These calculated values have been blurred a little, so none is exact

## monoclinic HfO2 in P2_1/c, Al_{Hf}–Ta_{Hf} center
approximate HSE06 hybrid DFT results
remark: the host may rearrange around Al_Hf–Ta_Hf(+2); the host may rearrange around Al_Hf(+1)
binding energy E_b for Al_{Hf}^{+} + Ta_{Hf}^{+} → (Al_{Hf}–Ta_{Hf})^{2+} (positive means attraction): 0.11 eV

## Si, Bi_{Si}–Se_{Si} center
approximate HSE06 hybrid DFT results
binding energy E_b for neutral pair from neutral constituents (positive means attraction): 1.06 eV

## zinc-blende GaAs in F-43m, Si on As's site next to Te on As's site
approximate HSE06 hybrid DFT results
binding energy E_b for Fermi energy at mid-gap (positive means attraction): 0.28 eV

## ZnO, Na_{Zn}–V_{O} center
approximate HSE06 hybrid DFT results
remark: a level of Na_Zn may be missing
binding energy E_b for Na_{Zn}^{-} + V_{O}^{0} → (Na_{Zn}–V_{O})^{-} (positive means attraction): 0.3 eV

## α-SnO, V_{O}–V_{Sn} center
approximate HSE06 hybrid DFT results
binding energy E_b for Fermi energy at the valence band edge (positive means attraction): 1.44 eV

## rutile GeO2 in P4_2/mnm, Sb_{Ge}–V_{O} center
approximate HSE06 hybrid DFT results
binding energy E_b for Sb_{Ge}^{+} + V_{O}^{2+} → (Sb_{Ge}–V_{O})^{3+} (positive means attraction): -1.69 eV

## 4H-SiC in P6_3mc, Ge_{Si}–O_{i} center
approximate HSE06 hybrid DFT results
binding energy E_b for Ge_{Si}^{0} + O_{i}^{+} → (Ge_{Si}–O_{i})^{+} (positive means attraction): -0.26 eV

## baddeleyite (ZrO2), Hf_{Zr}–O_{i} center
approximate HSE06 hybrid DFT results
binding energy E_b for Hf_{Zr}^{0} + O_{i}^{0} → (Hf_{Zr}–O_{i})^{0} (positive means attraction): 0.07 eV

## beta-Si3N4 in P6_3/m, B_{Si}–O_{i} center
approximate HSE06 hybrid DFT results
remark: B_Si–O_i can rearrange into a lower defect
binding energy E_b for B_{Si}^{-} + O_{i}^{0} → (B_{Si}–O_{i})^{-} (positive means attraction): 0.71 eV

## antiferrodistortive SrTiO3, Mg_{Ti}–V_{O} center
approximate HSE06 hybrid DFT results
remark: sensitive to the host's soft mode; the perfect host can distort, which the reference lacks; the host may rearrange around Mg_Ti–v_O(+2); the host may rearrange around Mg_Ti(0)
binding energy E_b for Mg_{Ti}^{0} + V_{O}^{2+} → (Mg_{Ti}–V_{O})^{2+} (positive means attraction): 0.32 eV

## beta-Ga2O3 in C2/m, C on O's site next to Fe on Ga's site
approximate HSE06 hybrid DFT results
binding energy E_b for Fermi energy at mid-gap (positive means attraction): 0.37 eV

## InP, Cd_{In}–Sn_{In} center
approximate HSE06 hybrid DFT results
binding energy E_b for neutral pair from neutral constituents (positive means attraction): 1.51 eV